Properties predicted by machine learning (not calculations).

When amorphous Sb–Te–Se (40 at.% Sb, 51 at.% Te and 9 at.% Se) is calculated with ML-r2SCAN+rVV10 (remark: a learned potential made the glass), the Young modulus is 20 GPa.

When Ge16H20TcN14 (P-1) is calculated with ML-r2SCAN+rVV10, the electron band mass is 8 m_e.